Learned estimates of DFT results for possibly hypothetical materials (not simulated directly)

With an ML model of the study of a defect (r²SCAN, against HSE06's band edges), we obtain for a native O interstitial (O_i) in Sc2Sn5Ge3O14 (space group #164) (remark: further charges may be stable) a defect's formation energy in mid-gap, under the growth that favours it of 1.46 eV.
With an ML model of the study of a defect (r²SCAN+rVV10, against HSE06's band edges, with one trapped carrier's self-interaction removed), we obtain for a Na atom occupying a Cd lattice site (NaCd) in MgCd2ZnSe4 (space group #82) (remark: further charges may be stable) a defect's formation energy in mid-gap, under the growth that favours it of 0.61 eV.
Calculations on a Zn antisite on the Pb site (ZnPb) in Pb2CdZnSe4 (space group #121) (optimal growth conditions for forming the defect) with ML-r²SCAN+rVV10 with HSE06 band edges (remark: further charges may be stable) yield a formation energy with Fermi level in mid gap of 0.57 eV.
Calculations on a N-site vacancy (VN) in SrZn3TiN4 (space group #88) (optimal growth conditions for forming the defect) with ML-r²SCAN with HSE06 band edges (remark: further charges may be stable) yield a formation energy with Fermi level in mid gap of 1.42 eV.
Calculations on a Zn antisite on the N site (ZnN) in Sr2ZnN2 (space group #60) (optimal growth conditions for forming the defect) with ML-r²SCAN with HSE06 band edges (remark: further charges may be stable) yield a formation energy with Fermi level in mid gap of 2.20 eV.
Calculations on a P antisite on the Sr site (PSr) in SrCd2P2 (space group #164) (optimal growth conditions for forming the defect) with ML-r²SCAN+rVV10 with HSE06 band edges (remark: further charges may be stable) yield a formation energy with Fermi level in mid gap of 2.17 eV.
With ML-r²SCAN with HSE06 band edges, we obtain for interstitial Cu in DyBi2O4I (space group P4/mmm) (in the growth that favours it most) (remark: further charges may be stable) a formation energy with Fermi level in mid gap of 1.45 eV.
Calculations on a Pt atom occupying a Cr lattice site (PtCr) in YMg2Cr3S8 (space group #166) with an ML model of the study of a defect (r²SCAN, against HSE06's band edges) (remark: further charges may be stable) yield a defect's formation energy in mid-gap, under the growth that favours it of 1.61 eV.
With an ML model of the study of a defect (r²SCAN, against HSE06's band edges), we obtain for an O atom occupying a P lattice site (OP) in Na3BeZn2P3 (space group #63) (remark: further charges may be stable) a defect's formation energy in mid-gap, under the growth that favours it of 2.24 eV.
With an ML model of the study of a defect (r²SCAN+rVV10, against HSE06's band edges, with one trapped carrier's self-interaction removed), we obtain for a C atom occupying an O lattice site (CO) in Sn2Ta2O7 (space group #13) (remark: further charges may be stable) a defect's formation energy in mid-gap, under the growth that favours it of 3.99 eV.
With ML-r²SCAN with HSE06 band edges, we obtain for interstitial H (H_i) in YAgSe2 (space group #19) (optimal growth conditions for forming the defect) (remark: further charges may be stable) a formation energy with Fermi level in mid gap of 1.79 eV.
Calculations on N on O's site in CaV2O6 (space group Pbcn) (in the growth that favours it most) with ML-r²SCAN with HSE06 band edges (remark: further charges may be stable) yield a formation energy with Fermi level in mid gap of 3.76 eV.